Machine-learning estimates for real and hypothetical materials (not calculations).

We ran ML-r²SCAN+U+rVV10 on GaCoH2BrCl2 (C2/m) and found that its hole effective mass is 3.15 m_0.

When (TiO₂)₀.₈₅₁(La₂O₃)₀.₁₄₉ glass is calculated with ML-r²SCAN with HSE06's shift (remark: a learned potential made the glass; this method failed a lab check), the predicted optical band gap (Tauc) is 4.23 eV.

We ran ML-r²SCAN with HSE06's shift on Si₀.₈₃Nb₀.₁₇O₁.₅₁₆N₀.₃₇₉ glass (remark: a learned potential made the glass; this method failed a lab check) and found that its predicted optical band gap (Tauc) is 3.88 eV.

When BaSrNb₂O₇ (Pnma) is calculated with ML-HSE, the predicted band gap is 3.50 eV.

We ran an ML model of a dielectric-dependent hybrid+SOC on the SrTiO₃/BaHf₀.₂₅Ti₀.₇₅O₃ heterojunction, (001) orientation, at the in-plane lattice constant of YInO₃ (remark: this method failed a lab check) and found that its valence band offset of SrTiO₃ with respect to BaHf₀.₂₅Ti₀.₇₅O₃ is 0.29 eV.

We ran ML-r²SCAN on Sr2Pd4ZnSi3 (P-4m2) and found that its G-modulus is 30.8 GPa.

When Gd₂ZnSnS₄ (I4̄2m) is calculated with ML-r²SCAN+rVV10, without spin-orbit coupling, over all directions, the electron effective mass m* is 0.59 m_0.

When Si(111) with a Sc₅Si₃ overlayer, with Ga segregation is calculated with ML-r²SCAN with HSE06 band edges (remark: this method failed a lab check), the electron Schottky barrier is 0.28 eV.